Learned estimates of DFT results for possibly hypothetical materials (not simulated directly)

Within ML-DFT-r2SCAN, francium zinc sulfide (Fr₂Zn₃S₄) in Ibam is found to have a modulus of rigidity (G) of 17.9 GPa. Within ML-r2SCAN+rVV10, Rb2CuIn3Te6 in C2/c is found to have a modulus of rigidity (G) of 9.9 GPa. Within ML-r2SCAN+rVV10, PtAgBi2 in P-3m1 is found to have a modulus of rigidity (G) of 23.8 GPa. lanthanum aluminum germanide (LaAl₂Ge₂) in Pnma was studied in ML-DFT-r2SCAN, where its modulus of rigidity (G) equals 39.7 GPa. Within ML-r2SCAN+rVV10, La4Sb2HfSe in P2/m is found to have a modulus of rigidity (G) of 31.8 GPa. Within ML-DFT-r2SCAN, NaOI in P4/nmm is found to have a modulus of rigidity (G) of 8.6 GPa. Within ML-DFT-r2SCAN, La₂SnO₂Se₃ in Pnma is found to have a modulus of rigidity (G) of 32.6 GPa. Within ML-DFT-r2SCAN, silver platinum oxide (AgPt₂O₆) in Pnnm is found to have a modulus of rigidity (G) of 62 GPa. Within ML-r2SCAN+rVV10, V2CTe2 in R-3m is found to have a modulus of rigidity (G) of 32.2 GPa. Ba₃Hf₃ZrMnW₄O₂₄ in P1̄ was studied in ML-DFT-r2SCAN, where its modulus of rigidity (G) equals 45.8 GPa. Cd4Ag3Sb4Te9Br3 in P4 was studied in ML-r2SCAN+rVV10, where its modulus of rigidity (G) equals 13.2 GPa. Zr6InGe3Sb2 in I-4m2 was studied in ML-DFT-r2SCAN, where its modulus of rigidity (G) equals 59 GPa. Within ML-DFT-r2SCAN, calcium hafnium tantalum oxide (CaHf₂TaO₆) in Immm is found to have a modulus of rigidity (G) of 98 GPa. Within ML-DFT-r2SCAN, SrMgTiRuO6 in I4/m is found to have a modulus of rigidity (G) of 69 GPa. the Fe-Co-Mo-W compound FeCoMo₃W₂ in P4/mbm was studied in ML-DFT-r2SCAN, where its modulus of rigidity (G) equals 117 GPa. Within ML-r2SCAN+rVV10, LiCaYMgS₄ in P2/m is found to have a modulus of rigidity (G) of 41.7 GPa.